A fitted model's guesses for possibly hypothetical materials (not calculations):

orthorhombic Ru5Pt in Amm2 was studied in ML-DFT-r2SCAN, where its ρ × λ (best axis) equals 6.0 ×10⁻¹⁶ Ω m². Sc2Zn3Mg in Imm2 was studied in ML-DFT-r2SCAN, where its ρ × λ (best axis) equals 10 ×10⁻¹⁶ Ω m². Within ML-r2SCAN+rVV10, orthorhombic AcBi3Sb4 in Amm2 is found to have a ρ × λ (best axis) of 166 ×10⁻¹⁶ Ω m². Within ML-r2SCAN+rVV10, tetragonal La4BiTe3 in I4/mmm is found to have a ρ × λ (best axis) of 18 ×10⁻¹⁶ Ω m².